Estimates for ideal, clean interfaces

| compound | method | remark | work of separation [J m⁻²] |
|---|---|---|---|
| Al (001)–TiSi₂ (001) (C54 structure) interface | ML-estimated r2SCAN+rVV10 | this method has passed no lab check, and failed one on pairs that react | 2.5 |